Estimated by a model fitted to DFT

Ca on Si's site next to Fe on C's site in 3C-SiC was studied in surrogate HSE06, where its binding energy of the 0 complex equals 2.66 eV. Within estimated HSE06, the 1NN complex of substitutional Mg on the Mo site with Cl substituting for S in bulk 2H-MoS2 is found to have a binding energy of the complex formed via Cl_S(+1) + Mg_Mo(-2) → Cl_S–Mg_Mo(-1) of 1.69 eV. Within ML-predicted HSE06, the first-neighbour pair formed by the H_i defect and Sc on the Ga sublattice in cubic GaP is found to have a Fermi-level-dependent binding energy at mid-gap of 0.35 eV. Cu on Si's site next to interstitial Li in α-quartz SiO2 was studied in ML-HSE06, where its complex binding energy for total charge -2 equals 3.65 eV. Within ML-predicted HSE06, the As_In-Sn_In pair in InGaZnO4 (space group P2/m) (an ordered alloy) is found to have a binding energy (positive if they attract) (As_In(+2) + Sn_In(+1) → As_In–Sn_In(+3)) of -0.58 eV. Be on Ga's site next to Ta on Ga's site in monoclinic Ga2O3 was studied in estimated HSE06, where its binding energy of the 0 complex equals 0.59 eV. Within ML-HSE06, Na at an interstitial site with a single O atom replacing Si as its nearest neighbour in silicon is found to have a stabilization energy of the pair in O_Si(-1) + Na_i(+1) → O_Si–Na_i(0) of 1.33 eV. Within ML-predicted HSE06, Ba on Zr's site next to Ge on Zr's site in monoclinic ZrO2 is found to have a stabilization energy of the pair in Ba_Zr(+1) + Ge_Zr(0) → Ba_Zr–Ge_Zr(+1) of 1.41 eV. A nearest-neighbor pair of an extra, interstitial Cl atom and P at an In site in zinc-blende InP (space group F-43m) was studied in estimated HSE06, where its equilibrium binding energy at the valence band's top equals -0.04 eV. Within ML-HSE06, a single Y atom replacing Ti adjacent to Al substituting for Ti in tetragonal SrTiO3 (space group I4/mcm) is found to have a charge-conserving binding energy for Al_Ti(-1) + Y_Ti(-1) → Al_Ti–Y_Ti(-2) of -0.11 eV. Within estimated HSE06, the Zn-on-Ge substitution with the Sn_Ge substitutional defect as its nearest neighbour in α-Ge is found to have an energy lowering upon pairing, Sn_Ge(0) + Zn_Ge(-2) + h⁺ → Sn_Ge–Zn_Ge(-1) of 0.1 eV. Within ML-predicted HSE06, the Ti_Hf substitutional defect adjacent to an interstitial Mn atom in Hf0.5Zr0.5O2 in hafnia's polar orthorhombic form, with Hf and Zr in alternate (001) planes is found to have an association energy for Ti_Hf(0) + Mn_i(0) → Ti_Hf–Mn_i(0) of 0.79 eV. Nb at a site normally held by W and substitutional Re on the W site side by side in bulk 2H-WSe2 was studied in ML-predicted HSE06, where its stabilization energy of the pair in Nb_W(-1) + Re_W(+1) → Nb_W–Re_W(0) equals 0.36 eV. The F_O-Mg_Ge complex in α-quartz GeO2 was studied in ML-predicted HSE06, where its binding energy (positive if they attract) (F_O(+1) + Mg_Ge(+1) → F_O–Mg_Ge(+2)) equals 1.11 eV. Substitutional F on the N site adjacent to the Mn-on-B substitution in h-BN (space group P63/mmc) was studied in ML-HSE06, where its binding energy associated with F_N(0) + Mn_B(-1) → F_N–Mn_B(-1) equals 2.42 eV. Within estimated HSE06, a complex of a Ti vacancy and a Cr atom at an interstitial site in rutile TiO2 is found to have a binding energy associated with v_Ti(-1) + Cr_i(+3) → v_Ti–Cr_i(+2) of 1.94 eV. Within estimated HSE06, the first-neighbour pair formed by Ba on the Al sublattice and one H atom in an interstitial position in wurtzite AlN (space group P63mc) is found to have a binding energy (positive if they attract) (Ba_Al(+1) + H_i(+1) → Ba_Al–H_i(+2)) of 0.77 eV. Within ML-DFT-HSE06, a vanadium interstitial complexed with the oxygen vacancy in hexagonal La2O3 is found to have a binding energy (positive if they attract) (between neutral defects) of 0.77 eV. Within estimated HSE06, P at a Ga site paired with a Sb_Ga substitution in wurtzite GaN is found to have a binding energy of the neutral pair of 0.74 eV. Within surrogate HSE06, a F_i interstitial beside In on the Ce site in fluorite CeO2 is found to have a binding energy (positive if they attract) (between neutral defects) of 1.34 eV. C substituting for O adjacent to one C atom in place of a host Sn atom in romarchite (SnO) was studied in ML-predicted HSE06, where its binding energy associated with C_O(0) + C_Sn(0) → C_O–C_Sn(0) equals 1.39 eV. A single Lu atom replacing Hf immediately neighbouring Cu occupying one Hf site in monoclinic HfO2 was studied in estimated HSE06, where its association energy for Cu_Hf(+1) + Lu_Hf(-1) → Cu_Hf–Lu_Hf(0) equals 0.94 eV. Within surrogate HSE06, the Hf-on-Be substitution adjacent to a single F atom replacing O in bromellite (BeO) is found to have a complex binding energy with E_F at mid-gap of -1.44 eV. Within ML-estimated HSE06, a complex of Ga on the Y sublattice and Hf substituting for Y at nearest-neighbour separation in bixbyite Y2O3 is found to have a binding energy (positive if they attract) (Ga_Y(-2) + Hf_Y(0) → Ga_Y–Hf_Y(-2)) of 0.41 eV. Within surrogate HSE06, S occupying one As site next to B substituting for Ga in zinc-blende GaAs is found to have a binding energy (positive if they attract) (B_Ga(0) + S_As(+1) → B_Ga–S_As(+1)) of -0.27 eV. Within ML-predicted HSE06, Ca on Ga's site next to Mg on Ga's site in CuAu-I ordered InGaAs2 (space group P-4m2) (an ordered alloy) is found to have a binding energy with the Fermi level at the valence band's top of -0.03 eV. Be on Al's site next to interstitial vanadium (V, which isn't a vacancy) in alpha-Al2O3 (space group R-3c) was studied in ML-estimated HSE06, where its pairing energy (Fermi level at the conduction band minimum, isolated defects minus complex) equals 0.29 eV. Sodium in place of one calcium atom paired with a nickel interstitial in cubic CaF2 was studied in surrogate HSE06, where its binding energy (positive if they attract) (between neutral defects) equals 4.89 eV. S at a site normally held by Se with the Cu interstitial as its nearest neighbour in zinc-blende ZnSe was studied in surrogate HSE06, where its binding energy (positive if they attract) (S_Se(0) + Cu_i(+1) → S_Se–Cu_i(+1)) equals 0.17 eV. A Zn atom occupying a Si site beside substitutional C on the N sublattice in beta-Si3N4 (space group P63/m) was studied in ML-HSE06, where its defect-pair binding energy for C_N(+1) + Zn_Si(0) → C_N–Zn_Si(+1) equals 1.95 eV. The La_Mg-V_O complex in rock-salt MgO was studied in ML-estimated HSE06, where its complex binding energy, La_Mg(+1) + v_O(0) + e⁻ → La_Mg–v_O(0) equals 0.81 eV. Within estimated HSE06, substitutional Ga on the Si sublattice next to Zn on the Si site in zircon-type HfSiO4 is found to have a stabilization energy of the pair in Ga_Si(-1) + Zn_Si(-2) → Ga_Si–Zn_Si(-3) of -0.73 eV.